Surrogate-model predictions

{"formula": "alpha-Al2O3", "case": "Ni substituting for Al adjacent to a single Mg atom replacing Al", "xc": "estimated HSE06", "binding energy (Fermi level at mid-gap) [eV]": -0.39}
{"formula": "HfSiO4", "sg": "I41/amd", "case": "nearest-neighbour pair of Sn at a site normally held by Hf and the C interstitial", "xc": "ML-predicted HSE06", "complex binding energy with E_F at the conduction band's bottom [eV]": -2.2}
{"formula": "silicon", "case": "complex of interstitial carbon and a silicon atom at an interstitial site", "xc": "ML-predicted HSE06", "fixed-charge binding energy (q = +1) [eV]": 3.22}
{"formula": "polar orthorhombic HfO2", "sg": "Pca21", "case": "nearest-neighbor pair of an extra, interstitial oxygen atom and aluminum in place of one hafnium atom", "xc": "surrogate HSE06", "binding energy (positive if they attract) (Fermi level at the host's own trapped hole's level) [eV]": 1.05}
{"formula": "tetragonal SrTiO3", "sg": "I4/mcm", "case": "nearest-neighbour pair of the Mn interstitial and the Nb_Sr substitutional defect", "xc": "surrogate HSE06", "binding energy (positive if they attract) (Nb_Sr(+3) + Mn_i(+2) → Nb_Sr–Mn_i(+5)) [eV]": 0.2}
{"formula": "hexagonal BN", "case": "interstitial Na directly beside interstitial F", "xc": "estimated HSE06", "E_B (neutral) [eV]": 5.9}
{"formula": "2H-WS2", "case": "complex of a single K atom replacing W and a single Mn atom replacing W at nearest-neighbour separation", "xc": "ML-predicted HSE06", "neutral-state association energy [eV]": 1.25}
{"formula": "MgO", "sg": "Fm-3m", "case": "Ca occupying one Mg site next to one In atom in place of a host Mg atom", "xc": "ML-estimated HSE06", "binding energy of the complex formed via Ca_Mg(0) + In_Mg(0) + e⁻ → Ca_Mg–In_Mg(-1) [eV]": 0.04}
{"formula": "quartz-type GeO2", "case": "substitutional Nb on the Ge sublattice next to a H atom at an interstitial site", "xc": "surrogate HSE06", "binding energy (positive if they attract) (Nb_Ge(+1) + H_i(+1) → Nb_Ge–H_i(+2)) [eV]": -0.56}
{"formula": "bixbyite In2O3", "case": "Ca substituting for In next to interstitial C", "xc": "ML-HSE06", "binding energy (Fermi level at the host's own trapped hole's level) [eV]": 1.85}
{"formula": "β-Ga2O3", "case": "Cd replacing a Ga atom next to a Ga atom at an interstitial site", "xc": "estimated HSE06", "binding energy associated with Cd_Ga(-1) + Ga_i(+3) → Cd_Ga–Ga_i(+2) [eV]": 1.81}
{"formula": "zinc-blende AlAs", "case": "B on Al's site next to interstitial Fe", "xc": "ML-predicted HSE06", "reaction energy gain for B_Al(0) + Fe_i(+1) → B_Al–Fe_i(+1) [eV]": 0.22}